Estimates for ideal, clean interfaces

Calculations on Pm-3m CoGa(110) on I-42m V3S(110) with estimated r²SCAN+rVV10 yield an ideal work of separation (W_sep) of 3.07 J m⁻².
Calculations on the interface between AgMg(110) and Nb-terminated Nb2AlC(0001) (211 MAX type) with estimated r²SCAN+rVV10 (remark: this method has passed no lab check, and failed one on pairs that react) yield a separation work of 3.29 J m⁻².
With estimated r²SCAN+rVV10, we obtain for Pna21 MgGeN2(120) on Cmcm KCuO2(110) an ideal work of separation (W_sep) of 1 J m⁻².
Calculations on Pm-3m CoAl(110) on C2/m Ti8Se3(001) with estimated r²SCAN+rVV10 yield an ideal work of separation (W_sep) of 3.05 J m⁻².